a-SiO2/(W,Mo)Ox/a-HfO2 (W:Mo = 75:25 in the interlayer) by ML-r²SCAN (remark: a learned potential made the glass; this method failed a lab check; the HfO2 is largely crystalline) → gate threshold voltage shift -0.211 V